Estimated by a model fitted to DFT

cubic cadmium telluride (110)/tetragonal lead titanate (100); ML-estimated r2SCAN+rVV10; separation work: 0.45 J/m2